ML estimates for possibly hypothetical materials (not simulated directly).

Q: What does ML-HSE06+SOC give for the interface of Al0.6875Ga0.3125As0.6875P0.3125 with Si0.90625Ge0.09375, strained to GaP (110) (remark: this method failed a lab check)?
A: The conduction band offset Ec(Si0.90625Ge0.09375) − Ec(Al0.6875Ga0.3125As0.6875P0.3125) is -0.04 eV.

Q: What does ML-HSE06 give for monoclinic Be1 F3 H4 N1 [P2_1/c]?
A: The predicted VBM–CBM gap is 9.42 eV.